{"compound": "ZrW2MnFe5Al3", "space_group": "I-4m2", "method": "ML-r²SCAN", "Young's modulus [GPa]": 262}
{"compound": "YGa3(BO3)3(OH)3", "space_group": "R3, No. 146", "method": "ML-r²SCAN", "Young's modulus [GPa]": 165}
{"compound": "Ti4SnAl", "space_group": "Pbca, No. 61", "method": "ML-r²SCAN", "Young's modulus [GPa]": 159}
{"compound": "Sr11Bi6O3", "space_group": "I4/mcm, No. 140", "method": "ML-r²SCAN", "Young's modulus [GPa]": 59}